Estimates from a network trained on simulations for possibly hypothetical materials:

When Ca2V3O8 [P-1] is calculated with ML-r2SCAN+U, the effective mass of a hole (m*h) is 5 m_0.
When monoclinic LiNi2O(PO4) [Cc] is calculated with ML-r2SCAN+U, the bulk modulus B0 is 131 GPa.
We ran ML-r2SCAN with HSE06 band edges on the VRh3/AlGaAs2 (110) interface (remark: this method failed a lab check) and found that its n-type Schottky barrier is 0.9 eV.
We ran ML-r2SCAN+U and HSE06 on tetragonal Cs5Fe3O6 [I-42d] and found that its electronic contribution to the dielectric constant is 3.5.
We ran an ML model of the study of a defect (r2SCAN, against HSE06's band edges) on Au_Bi in monoclinic Bi2Ti4O11 (bismuth tetratitanate) [C2/c] (remark: further charges may be stable) and found that its defect formation energy E_f (EF at midgap, most favorable chemical potentials) is 2.0 eV.
We ran ML-r²SCAN on monoclinic AlBO3 (aluminum orthoborate) [P21] and found that its bulk modulus B0 is 167 GPa.
When the orthorhombic TaCu (131) surface [Cmcm] is calculated with ML-r²SCAN, the γ_surf is 2.4 J/m2.
We ran ML-r²SCAN on tetragonal YIn5Ag6Pt9 [P4/mmm] and found that its elastic shear modulus is 45 GPa.
We ran ML-HSE on Ge2Te2Rh3F [P213] and found that its enthalpy of formation is -0.7 eV per atom.
We ran ML-r²SCAN on the monoclinic CuGa3O6 (10-2) surface [P21/c] (from the bulk band edges) and found that its ionization energy is 7.5 eV.
We ran ML-r²SCAN on the trigonal La4Ti3O12 (10-10) surface [P31c] and found that its γ_surf is 1.2 J/m2.
We ran ML-r2SCAN+rVV10 on triclinic C24H32N4O6 [P-1] (at 300 K) and found that its isotopically pure lattice thermal conductivity is 1.6 W/m-K.